Crystal & Space group & Method & Tensile modulus [GPa] \\
\hline
RaTb2S4 & C2 & ML-r2SCAN+rVV10 & 83 \\